Estimates, from a fitted model

For each compound: ML-estimated melting point [kelvins]; ML-estimated thermal conductivity λ [W/(m K)]; ML-estimated bulk modulus [GPa]; ML-estimated formation enthalpy [eV/at.]
CoRh2 [Pnma] is 1731 72 236 0.02